Machine-learning estimates, not calculations

1. TeO2(101) [P41212] with a MnF2(101) [P42/mnm] overlayer: ML-r2SCAN+rVV10 ideal work of separation 0.6 J/m^2
2. BaF2(110) [Fm-3m] with a RbBr(110) [Fm-3m] overlayer: ML-r2SCAN+rVV10 ideal work of separation 0.3 J/m^2